ML estimates for known or invented materials (not calculations)

Formula, Space group, Method, Imaginary part of the interband dielectric function at 5 eV
Hf2RhPt, Cmcm, ML-r²SCAN, 13
Y3PdTi8, R3m, ML-r²SCAN, 6.7
MnNi5Ir2, I4/mmm, ML-r²SCAN, 5.8
Ti2Pd6P, C2/m, ML-r²SCAN, 7.5
Sr2Ta2Ti20Ru4Au, P4/mmm, ML-r²SCAN, 8.4
PtIn6Bi2, Immm, ML-r2SCAN+rVV10, 4.5
Ga6FeIr, Cmmm, ML-r²SCAN, 11
Sr2Pt6AlSi, C2/m, ML-r²SCAN, 4.6
Y6SiSe5, C2/m, ML-r²SCAN, 6.7
Ba4Ca3MgBi8, Pnma, ML-r2SCAN+rVV10, 7.0
Be2Pd3Ga5, Ibam, ML-r²SCAN, 7.8
Ca2ZrTiMn7Zn12, P-3, ML-r²SCAN, 6.6
YAuMgIn, F-43m, ML-r²SCAN, 5.4
HfZr3Al2Co10B4, P4/mbm, ML-r²SCAN, 11
LiMg6Cu, I4/mmm, ML-r²SCAN, 1.0
Pd14InHf, Amm2, ML-r²SCAN, 6.3
MgAl16Ag4Sn, P1, ML-r²SCAN, 2.2
Co5SiP2, P-4m2, ML-r2SCAN+rVV10, 9
FeCoCuAl, F-43m, ML-r²SCAN, 6.8
Co5GaPt4, P4/mmm, ML-r²SCAN, 6.5
La6BiTe2, P-62m, ML-r²SCAN, 7.6
Ti3AuRh2, P4/mmm, ML-r²SCAN, 11
ZnFePdPtAu4, R-3m, ML-r²SCAN, 5.7
Ca2Pt3Al9, Cmcm, ML-r²SCAN, 7.9